triclinic SrLa2MnCr3TeO14 (P-1, no. 2); ML-r2SCAN+U; conduction-band effective mass 6 m0